Al₃AsP₂ (Cc), Si_P center by ML-r2SCAN+rVV10 with HSE06 band edges (remark: further charges may be stable) → charge-state transition level (1-/0) referenced to the VBM 0.57 eV
Be₂ZrO₄ (P4₂/ncm) by ML-DFT (r2SCAN) → bulk elastic modulus 208 GPa
ScPd₂Zn₃ (P6/mmm) by ML-DFT (r2SCAN) → elastic shear modulus 48.6 GPa
SrCu2(SeO3)2F2 (P21), (001) surface, from the bulk band edges by ML-DFT (r2SCAN) → E_vac − E_VBM 6.35 eV
Na₃La₂V₃O₁₂ (C2/c) by ML-DFT (r2SCAN) → bulk elastic modulus 64 GPa
Ce2MgNiGe4 (Cmcm) by ML-DFT (r2SCAN) → formation energy per atom -0.67 eV atom⁻¹
YHfN₂ (P4/mmm) by ML-DFT (r2SCAN) → formation energy per atom -1.93 eV atom⁻¹
AlN(11−20) covered by Cu₃Au(111) by ML-r2SCAN+rVV10 with HSE06 band edges → Schottky barrier to the conduction band 3.10 eV
As₂₀S₇₅Se₅ glass by ML-r2SCAN with HSE06's shift (remark: a learned potential made the glass; this method failed a lab check) → predicted Tauc gap 2.18 eV
LaTlSe2 (Pmm2) by ML-r2SCAN and r2SCAN+rVV10 → optical permittivity ε_opt 8.1
Ca₂Hf₇O₁₆ (R-3), Nb_Hf center by ML-hybrid DFT (HSE06) (remark: further charges may be stable) → charge-state transition level (1-/0) referenced to the VBM 4.63 eV
Cu2AgGa2 (P1) by ML-DFT (r2SCAN) → elastic shear modulus 38.1 GPa
Al₂Si₃Ni₉Pd₈W₆ (I-4m2) by ML-DFT (r2SCAN) → predicted energy band gap 0.00 eV
SiZrO₄/4H-SiC interface by ML-r2SCAN with hybrid band edges (remark: a learned potential made the glass; this method failed a lab check) → CBM of SiZrO₄ relative to 4H-SiC 1.40 eV
Cu₆GeWSe₈ (P6₃mc), (10-10) slab, from the bulk band edges by ML-DFT (r2SCAN) → E_vac − E_VBM 4.85 eV
BaPb₂TeSe₂ (P-3m1) by ML-DD-r2SCANH with spin-orbit coupling → predicted energy band gap 1.34 eV
GeSiON₂ (Pnnm) by ML-DFT (r2SCAN) (remark: without LO-TO splitting) → highest optical phonon frequency at Γ 1115 cm-1
Ge₄₅Se₄₀Si₁₅ glass by ML-r2SCAN+D3 (remark: a learned potential made the glass) → predicted energy gap excluding band tails 1.38 eV
SnO₂-Al₂O₃-In₂O₃-Ga₂O₃ glass (25.5 mol% Al₂O₃, 11.3 mol% In₂O₃ and 5 mol% Ga₂O₃, balance SnO₂) by ML-r2SCAN+rVV10 (remark: a learned potential made the glass) → ΔE_form -2.24 eV atom⁻¹
Li₃PO₄ (Pmn2₁), Ce_Li center, in the growth regime where the defect forms most readily by ML-r2SCAN with HSE06 band edges (remark: further charges may be stable) → ΔH_f (E_F = E_VBM + E_g/2) 2.47 eV
amorphous Si40Ta32Y15Sc13 oxide by ML-DFT (r2SCAN) (remark: a learned potential made the glass) → predicted bandgap with tail states 4.03 eV
AlSb/In₀.₃₁₂₅Al₀.₆₈₇₅As₀.₈₁₂₅Sb₀.₁₈₇₅ (substrate: AlSb(001)) by ML-HSE06+SOC (remark: this method failed a lab check) → VBM of AlSb relative to In₀.₃₁₂₅Al₀.₆₈₇₅As₀.₈₁₂₅Sb₀.₁₈₇₅ 0.09 eV
LaPd₅/GaAs(100) interface by ML-DFT (r2SCAN) → interface energy per unit area -0.15 J m-2
BeGeO3 (Cmcm), (221) surface by ML-DFT (r2SCAN) → E_vac − E_VBM 7.35 eV